# Properties predicted by machine learning for real and hypothetical materials (not simulated directly)

Within ML-r²SCAN, Ta5Zn2Sn (I4/mmm) is found to have a vl of 4.40 km/s.
SBiNbO₆ (P4₂nm) was studied in ML-HSE, where its birefringence magnitude equals 0.150.
The (011) surface of BaIn2Se4 (Cccm) was studied in ML-r²SCAN+rVV10, where its predicted Eg(surface) equals 2.04 eV.
Within ML-r²SCAN, Mn2Au2ZnSi (Pmc21) is found to have a ħω_p,min of 2.91 eV.
Within ML-r²SCAN, YSiTi10 (Pmmm) is found to have a ħω_p,min of 1.48 eV.
Within ML-r²SCAN+rVV10 and r²SCAN, InS₃ (P1) is found to have a max. shear d coefficient of 59 pC/N.
LaZrGa₆ (Immm) was studied in ML-r²SCAN, where its ħω of the lowest plasmon equals 14.2 eV.
Y₃Er₂Ga₁₀S₂₀ (C2/m) was studied in ML-r²SCAN+rVV10, where its resistivity–mean free path product along the worst axis equals 472 ×10⁻¹⁶ Ω m².
Within ML-r²SCAN, RbPtIO₆ (P312) is found to have a max. phononic bandgap width of 143 cm^-1.
Within ML-r²SCAN, Mg₅YCu₄ (P4/mmm) is found to have a volume-normalised absorption cross-section of a small spherical particle in water over 400–700 nm of 18.8 μm²/μm³.
HfTi2SnGeO10 (P21/c) was studied in ML-r²SCAN, where its energy separation between the two lowest conduction bands equals 0.08 eV.
NdAgO₂ (P2₁2₁2₁) was studied in ML-r²SCAN shifted to the HSE06 gap, where its direct absorption edge (α = 10 μm⁻¹) equals 4.30 eV.